Surrogate-model predictions for known or invented materials.

[an ML model of a dielectric-dependent hybrid + spin-orbit coupling] β-AlIn0.25Ga0.75O3/β-AlGaO3 on β-Ga2O3(−201) (remark: this method failed a lab check): hole barrier from the first layer into the second = 0.14 eV
[an ML model of a dielectric-dependent hybrid + spin-orbit coupling] β-Al0.5In0.25Ga1.25O3/β-In0.5Ga1.5O3 interface, pseudomorphic on β-Al0.75In0.5Ga0.75O3(010) (remark: this method failed a lab check): hole barrier from the first layer into the second = 0.08 eV
[an ML model of a dielectric-dependent hybrid + spin-orbit coupling] β-Al0.25In0.5Ga1.25O3/β-AlIn0.25Ga0.75O3 interface, pseudomorphic on β-Al0.5In0.5GaO3(010) (remark: this method failed a lab check): hole barrier from the first layer into the second = 0.18 eV
[an ML model of a dielectric-dependent hybrid + spin-orbit coupling] CaTiO3/Ba0.5Pb0.5Sn0.25Ti0.75O3 interface, pseudomorphic on KNbO3(001) (remark: this method failed a lab check): hole barrier from the first layer into the second = -0.54 eV
[an ML model of a dielectric-dependent hybrid + spin-orbit coupling] BaSnO3/PbHfO3 on AgTa0.75Sb0.25O3(001) (remark: this method failed a lab check): hole barrier from the first layer into the second = -1.50 eV
[an ML model of a dielectric-dependent hybrid + spin-orbit coupling] SrTiO3/Ba0.5Ca0.5TiO3 interface, pseudomorphic on Ba0.5Pb0.5TiO3(001) (remark: this method failed a lab check): hole barrier from the first layer into the second = 0.08 eV
[an ML model of a dielectric-dependent hybrid + spin-orbit coupling] K0.5Ag0.5NbO3/Ba0.5Sr0.5TiO3 interface, pseudomorphic on GdScO3(001) (remark: this method failed a lab check): hole barrier from the first layer into the second = 0.10 eV
[an ML model of a dielectric-dependent hybrid + spin-orbit coupling] LaAl0.25In0.75O3/KNbO3 interface, pseudomorphic on AgNbO3(001) (remark: this method failed a lab check): hole barrier from the first layer into the second = 0.24 eV
[an ML model of a dielectric-dependent hybrid + spin-orbit coupling] SrSn0.75Ti0.25O3/Ba0.5Sr0.5TiO3 on NaTaO3(001) (remark: this method failed a lab check): hole barrier from the first layer into the second = -0.80 eV
[an ML model of a dielectric-dependent hybrid + spin-orbit coupling] PbHfO3/Ca0.5Pb0.5HfO3 interface, pseudomorphic on SrHfO3(001) (remark: this method failed a lab check): hole barrier from the first layer into the second = -0.18 eV
[an ML model of a dielectric-dependent hybrid + spin-orbit coupling] BaZrO3/Ba0.5Sr0.5Hf0.25Sn0.75O3 interface, pseudomorphic on SrHfO3(001) (remark: this method failed a lab check): hole barrier from the first layer into the second = 0.19 eV
[an ML model of a dielectric-dependent hybrid + spin-orbit coupling] KNbO3/KTa0.25Nb0.75O3 interface, pseudomorphic on Sr0.5Pb0.5ZrO3(001) (remark: this method failed a lab check): hole barrier from the first layer into the second = 0.10 eV